Output of a DFT surrogate for possibly hypothetical materials (not simulated directly).

ML-r²SCAN+rVV10 with HSE06 band edges gives Pnma CaTiO3(001) on P-3m1 BaMg2Sb2(10-11) a ΔEv (CaTiO3 relative to BaMg2Sb2) of -3.74 eV.

ML-r2SCAN meta-GGA gives Ba2Pt4PdTa3 (P-4m2, tetragonal) an intraband plasma frequency of 3.15 eV.

ML-r2SCAN meta-GGA gives LuMn in contact with a-SiO2 (remark: a learned potential made the glass; this method failed a lab check) an effective work function (EWF) of 3.33 eV.

ML-r2SCAN meta-GGA predicts that amorphous Si46Ge32Al22 oxide (remark: a learned potential made the glass) has a low-frequency dielectric constant of 5.03.

an ML model of the study of adsorption in HSE06+D4 (starting from r²SCAN's structures) predicts that C6H9AsO6(13-41) surface (R3c, rhombohedral) has an O adsorption energy (HSE06+D4) of 2.61 eV.

ML-r2SCAN meta-GGA predicts that Sr5Se (P4/mmm, tetragonal) has a shear modulus μ of 9.9 GPa.

ML-r2SCAN meta-GGA gives the (100) surface of Y2S3 (C2/m) an IP of 6.07 eV.

ML-r²SCAN+D3 predicts that melt-quenched amorphous S0.86As0.14 (remark: a learned potential made the glass) has a ΔEf of 0.02 eV atom⁻¹.

ML-PBE0 predicts that K2NaTaO4 (R-3, rhombohedral) has a static εr of 6.6.

ML-r2SCAN meta-GGA gives AuCu4In5 (P2/m, monoclinic) a shear modulus μ of 29.7 GPa.

ML-r2SCAN meta-GGA predicts that N-doped Ni at 800 K has an intergranular segregation free energy of -0.81 eV.

ML-r²SCAN+rVV10 with HSE06 band edges gives O_Se in InSe (P6_3/mmc, hexagonal) (remark: further charges may be stable) a (0/−) CTL above the VBM of 1.48 eV.

ML-r²SCAN+U predicts that NiTa2O6(100) surface (Pbcn, orthorhombic) has a surface formation energy of 1.31 J/m2.

ML-r²SCAN+rVV10 with HSE06 band edges gives orthorhombic gadolinium orthogallate (110) deposited on cubic beryllium telluride (110) (remark: 4f levels left out) a ΔEv (GdGaO3 relative to BeTe) of -3.63 eV.

ML-r²SCAN+rVV10 predicts that InP3O6(100) surface (Pbca, orthorhombic) has an IP of 6.02 eV.

ML-r²SCAN+rVV10 predicts that C32H30O8Si2 (P-1, triclinic) has an estimated Eg of 2.59 eV.

ML-r²SCAN+rVV10 predicts that La4CSeTe2 (P2/m, monoclinic) has an intraband plasma frequency of 2.53 eV.

ML-r2SCAN meta-GGA gives Sc3AsSr (Pnma) a shear modulus μ of 29.4 GPa.

ML-r2SCAN meta-GGA gives La and Sc on each other's sites in LaSc7O12 (I212121) (charge: 0) a formation energy of a close antisite pair of 0.92 eV.

ML-r2SCAN meta-GGA predicts that ScTi2Ir9 (P4/mmm, tetragonal) has a shear modulus μ of 161 GPa.

ML-r²SCAN+rVV10 gives cubic potassium oxide (110)/monoclinic zirconia(111) (remark: this method failed a lab check) an interfacial work of separation of 1.18 J/m2.

ML-r2SCAN meta-GGA predicts that Ba2SnTe3 (C2/m) has a bulk modulus B0 of 31.3 GPa.

ML-r2SCAN meta-GGA predicts that ScGaNi2GeIr (Pmn2_1, orthorhombic) has an E_form of -0.62 eV atom⁻¹.

ML-r2SCAN meta-GGA gives NaGaCr4Se8 (F-43m, cubic) an estimated Eg of 0.45 eV.

ML-r²SCAN+rVV10 with HSE06 band edges gives Pnma Ca2Sn(001) on P63/mmc BN(0001) a ΔEv (Ca2Sn relative to BN) of 4.52 eV.

ML-r²SCAN with HSE06's shift gives amorphous Ti50Si22La15Nb13 oxide (remark: a learned potential made the glass; this method failed a lab check) an estimated E_Tauc of 4.27 eV.

ML-r²SCAN+rVV10 with HSE06 band edges predicts that single-layer molybdenum ditelluride contacted by thallium(10-10) (remark: this method failed a lab check) has a Schottky barrier Φn of 0.37 eV.

ML-r2SCAN meta-GGA gives Y2MgZrO6 (P2_1/c, monoclinic) (at 300 K) a lattice thermal conductivity without isotope scattering of 3.4 W/mK.

ML-r2SCAN meta-GGA gives Sr4GeS2 (I-42d, tetragonal) an optical dielectric constant calculated with r2SCAN of 7.89.

ML-r²SCAN+rVV10 gives melt-quenched amorphous Te0.74Si0.15Ge0.11 (remark: a learned potential made the glass) an energy of formation of 0.04 eV atom⁻¹.

ML-HSE06 + spin-orbit coupling predicts that the Si1−xGex (x = 0.9375)–ZnS1−xSex (x = 0.8125) heterointerface, pseudomorphic on Si(110) (remark: this method failed a lab check) has a ΔEv (Si0.0625Ge0.9375 relative to ZnS0.1875Se0.8125) of 1.67 eV.

ML-r2SCAN meta-GGA predicts that TiNiAl2 (P4/mmm) has a bulk modulus B0 of 139 GPa.